Estimated by a model fitted to DFT

{"formula": "rhombohedral MgCN2(01-12) with a monoclinic TiS3(001) overlayer", "xc": "ML-r²SCAN+rVV10", "ideal work of separation [J m-2]": 0.4}
{"formula": "Ta(110) in contact with Al-terminated V2AlC(0001)", "xc": "ML-r²SCAN+rVV10", "remark": "this method has passed no lab check, and failed one on pairs that react", "ideal work of separation [J m-2]": 4}
{"formula": "cubic LaSb(100) with a bcc Cr(100) overlayer", "xc": "ML-r²SCAN+rVV10", "ideal work of separation [J m-2]": 1.5}
{"formula": "W(110) on Ti-ended Ti2GaC(0001) (211 MAX structure)", "xc": "ML-r²SCAN+rVV10", "remark": "this method has passed no lab check, and failed one on pairs that react", "ideal work of separation [J m-2]": 5.7}
{"formula": "cubic Ir(111) with a hexagonal HfB2(0001) overlayer", "xc": "ML-r²SCAN+rVV10", "ideal work of separation [J m-2]": 6.3}
{"formula": "cubic GaAs(100) with a hexagonal TaS2(0001) overlayer", "xc": "ML-r²SCAN+rVV10", "remark": "this method failed a lab check: work of separation", "ideal work of separation [J m-2]": 0.6}
{"formula": "cubic MnS(100) with a rhombohedral PdCoO2(0001) overlayer", "xc": "ML-r²SCAN+rVV10", "remark": "this method failed a lab check: work of separation", "ideal work of separation [J m-2]": 2.6}
{"formula": "Fm-3m Al(110) on Pnma ZrPtGe(001)", "xc": "ML-r²SCAN+rVV10", "ideal work of separation [J m-2]": 3.3}
{"formula": "monoclinic Gd3BiO3(100) with a tetragonal InGaP2(001) [zincblende (100)] overlayer", "xc": "ML-r²SCAN+rVV10", "ideal work of separation [J m-2]": 1}
{"formula": "Pna21 ZnCl2(010) on P3121 BaZnO2(01-12)", "xc": "ML-r²SCAN+rVV10", "ideal work of separation [J m-2]": 1.2}
{"formula": "bcc V(110) with an orthorhombic Ta5B6(010) overlayer", "xc": "ML-r²SCAN+rVV10", "ideal work of separation [J m-2]": 6.5}
{"formula": "Li(110) on Mo5Si3(101) (W5Si3 structure)", "xc": "ML-r²SCAN+rVV10", "remark": "this method has passed no lab check, and failed one on pairs that react", "ideal work of separation [J m-2]": 2.2}
{"formula": "Pnma Pt2Ge3(100) on Pm-3m MgAu(110)", "xc": "ML-r²SCAN+rVV10", "ideal work of separation [J m-2]": 2.1}
{"formula": "monoclinic NbSb2(20-1) with a bcc Ra(100) overlayer", "xc": "ML-r²SCAN+rVV10", "ideal work of separation [J m-2]": 1.3}
{"formula": "TaN(10-10) (P-6m2) with a cubic LaNi2(100) overlayer", "xc": "ML-r²SCAN+rVV10", "ideal work of separation [J m-2]": 2.5}
{"formula": "hcp Lu(10-10) with a cubic YSe(100) overlayer", "xc": "ML-r²SCAN+rVV10", "ideal work of separation [J m-2]": 1.5}